Approximate values from a learned model for real and hypothetical materials (not simulated directly).

We ran ML-r²SCAN on ZrMoLa2 in P63mc and found that its lowest principal unscreened plasma frequency is 2.6 eV.

We ran ML-r²SCAN on MnTlGeO<sub>6</sub> in P6<sub>3</sub>/mmc and found that its lowest principal unscreened plasma frequency is 1.3 eV.

We ran ML-r²SCAN on Hf2MoGa in P4/mmm and found that its lowest principal unscreened plasma frequency is 3.8 eV.

When Mg2Ir3Ge in R-3m is calculated with ML-r²SCAN, the lowest principal unscreened plasma frequency is 3.0 eV.

When Ni3Sn4 in R-3m is calculated with ML-r²SCAN, the lowest principal unscreened plasma frequency is 4.4 eV.

We ran ML-r²SCAN+rVV10 on CrNbSe (chromium niobium selenide) in P4/nmm and found that its lowest principal unscreened plasma frequency is 1.0 eV.

We ran ML-r²SCAN on Ba<sub>6</sub>O<sub>5</sub> (barium oxide) in P4/mmm and found that its lowest principal unscreened plasma frequency is 2.4 eV.

When ZnIn2Tc8Ni8W in P4/mcc is calculated with ML-r²SCAN, the lowest principal unscreened plasma frequency is 2.1 eV.

We ran ML-r²SCAN on Zr6TaIn5 in Cmmm and found that its lowest principal unscreened plasma frequency is 2.2 eV.

When YZrCu<sub>4</sub> intermetallic in P4/mmm is calculated with ML-r²SCAN, the lowest principal unscreened plasma frequency is 2.2 eV.

When TaV<sub>3</sub>Cr<sub>4</sub> intermetallic in Pmmm is calculated with ML-r²SCAN, the lowest principal unscreened plasma frequency is 5.0 eV.

When SrIr<sub>2</sub>PdGa<sub>4</sub> intermetallic in R-3m is calculated with ML-r²SCAN, the lowest principal unscreened plasma frequency is 1.9 eV.